Estimated by a model fitted to DFT

1. Cs2SnCl6(100) on top of Ba2OTe(001): estimated r2SCAN+rVV10 work of separation 0.21 J/m²
2. Nb2B3(010) on top of CdZnTe2(100) [zincblende (110)]: estimated r2SCAN+rVV10 (remark: this method failed a lab check: work of separation) work of separation 1.91 J/m²
3. Na(110) on top of Zr3GeO8(001): estimated r2SCAN+rVV10 (remark: this method failed a lab check: work of separation) work of separation 1.64 J/m²
4. P-6m2 MoC(10-10) on F-43m YPtSb(100): estimated r2SCAN+rVV10 (remark: this method failed a lab check: work of separation) work of separation 2.6 J/m²
5. CoSi(110) on top of KDyS2(10-14): estimated r2SCAN+rVV10 (remark: this method failed a lab check: work of separation) work of separation 0.86 J/m²
6. BaWO4(001) on top of KCl(100): estimated r2SCAN+rVV10 work of separation 0.31 J/m²
7. TeO2(101) on top of BaGeO3(001): estimated r2SCAN+rVV10 work of separation 0.61 J/m²
8. TbPO4(100) on top of AgGaTe2(101): estimated r2SCAN+rVV10 work of separation 0.35 J/m²
9. CoPt(101) on top of δ-NbN(100): estimated r2SCAN+rVV10 work of separation 2.94 J/m²
10. TaN(10-11) (P-6m2) on top of Nb4AlC3(0001): estimated r2SCAN+rVV10 work of separation 4.64 J/m²
11. Cu15Si4(110) on top of MgSiN2(100): estimated r2SCAN+rVV10 (remark: this method failed a lab check: work of separation) work of separation 2.17 J/m²
12. WN(10-10) on top of TaSb2(10-1): estimated r2SCAN+rVV10 work of separation 0.63 J/m²